Surrogate-model predictions (not calculations)

ML-DFT-r2SCAN predicts that BaIrO6Pd [P-31c] has a ΔE_f with SOC of -1.26 eV/atom.

ML-DFT-r2SCAN gives CaNi2O6U [P2_1/c] a ΔE_f with SOC of -2.51 eV/atom.

ML-DFT-r2SCAN gives Ag8Ca3Pd [R3m] a ΔE_f with SOC of -0.24 eV/atom.

ML-DFT-r2SCAN predicts that Au4La3In8 [C2/m] has a ΔE_f with SOC of -0.65 eV/atom.